Rough figures, taken from calculations and perturbed at random

A complex of the H interstitial and Ta occupying one Hf site at nearest-neighbour separation in polar orthorhombic HfO2 was studied in approximate HSE06, where its fixed-charge binding energy for Ta_Hf(0) + H_i(-1) → Ta_Hf–H_i(-1) equals 0.35 eV. The Si_Hf substitutional defect immediately neighbouring a single F atom replacing O in hafnon, HfSiO4 was studied in approximate HSE06 (remark: F_O–Si_Hf(-5) can rearrange into a lower defect; some electrons of F_O–Si_Hf(-5) may be the host's own; F_O–Si_Hf(-5) may not be converged), where its -1/-5 ionization level above the VBM equals 6.91 eV. Within approximate HSE06, Al on Hf's site next to W on Hf's site in HfZrO4 [Pc] (an ordered alloy) (remark: some electrons of Al_Hf–W_Hf(-4) may be the host's own; Al_Hf–W_Hf(-4) may not be converged; some electrons of Al_Hf–W_Hf(-5) may be the host's own; Al_Hf–W_Hf(-5) may not be converged) is found to have a -4/-5 ionization level above the VBM of 5.46 eV. Within approximate HSE06, Ga occupying one Al site and one Ge atom in place of a host Al atom side by side in alpha-Al2O3 is found to have a binding energy of the pair in charge state -1 of 0.13 eV. Within approximate HSE06, the C_Si-V_Si pair in zinc-blende SiGe (an ordered alloy) (remark: C_Si–v_Si can rearrange into a lower defect; C_Si(0) can rearrange into a lower defect) is found to have an equilibrium binding energy at mid-gap of 0.02 eV. F at a site normally held by O next to the N_O substitutional defect in hexagonal La2O3 was studied in approximate HSE06 (remark: F_O–N_O(+2) has rearranged away from the named sites; the host may rearrange around F_O–N_O(+2); the host may rearrange around N_O(+1)), where its binding energy (positive if they attract) (F_O(+1) + N_O(+1) → F_O–N_O(+2)) equals 0 eV. Within approximate HSE06, the Mg_C substitutional defect in the first coordination shell of Be substituting for C in diamond is found to have a binding energy when E_F lies at the conduction band's bottom of -0.86 eV. Within approximate r2SCAN, diffusing Pt interstitials with charge +2 in LaAlO3 (rhombohedral) is found to have a migration energy (in all three dimensions) of 3.99 eV. Substitutional Ga on the As site paired with one N atom in place of a host As atom at nearest-neighbour distance in zinc-blende GaAs was studied in approximate HSE06, where its E_C − ε(+1/0) equals 1.37 eV. La on Zr's site next to Nb on Zr's site in monoclinic ZrO2 was studied in approximate HSE06, where its thermodynamic 0/-1 level above the valence band equals 3.86 eV. Mn substituting Nb and migrating via a Nb vacancy in bcc Nb was studied in approximate r2SCAN, where its migration barrier (in all three dimensions) equals 0.99 eV. Within approximate HSE06, a Nb_W substitution next to P at a Se site in 2H-WSe2 is found to have a thermodynamic -1/-2 level above the valence band of 0.4 eV. Within approximate HSE06, a nearest-neighbor pair of a Si vacancy and an O vacancy in orthorhombic Si2N2O (remark: the host may rearrange around v_O–v_Si(+2); a lower state of v_O–v_Si(+2) may be missing; v_Si can rearrange into a lower defect) is found to have a charge-conserving binding energy for v_O(+2) + v_Si(0) → v_O–v_Si(+2) of 4.38 eV. The 1NN complex of the Ti_Al substitutional defect with Zr at a site normally held by Al in wurtzite AlN was studied in approximate HSE06, where its complex binding energy for total charge +1 equals 0.16 eV. Within approximate HSE06, the F interstitial in the first coordination shell of N substituting for Si in silicon is found to have a charge-conserving binding energy for N_Si(-1) + F_i(+1) → N_Si–F_i(0) of 2.5 eV. Within approximate HSE06, Cr on interstitial sites carrying total charge +3 in ZrSiO4 [I41/amd] (zircon-type, unpaired electrons: 3) is found to have a migration barrier (along [0 0 1]) of 1.12 eV.